At the ML-r2SCAN meta-GGA level, Al4Ni4ScTi2 (Immm) shows a CIELAB lightness L* of 79.1. At the ML-r2SCAN meta-GGA level, PdGe5Si2 (Immm) shows a CIELAB lightness L* of 78.2.